# Properties predicted by machine learning (not simulated directly)

a-Ge–Se (12 at.% Ge and 88 at.% Se) by ML-r²SCAN+D3 (remark: a learned potential made the glass) → formation energy E_f -0.01 eV atom⁻¹
a-Ga–Ge–As–Te–Se (15 at.% Ga, 7 at.% Ge, 28 at.% As, 24 at.% Te and 26 at.% Se) by ML-r²SCAN+D3 (remark: a learned potential made the glass) → formation energy E_f -0.14 eV atom⁻¹
a-La-Si-O-N (cation ratio La:Si = 73:27, N/(N+O) = 0.29) by ML-r2SCAN (remark: a learned potential made the glass) → formation energy E_f -2.80 eV atom⁻¹
amorphous Si70La30 oxynitride with 22% N by ML-r2SCAN (remark: a learned potential made the glass) → formation energy E_f -2.72 eV atom⁻¹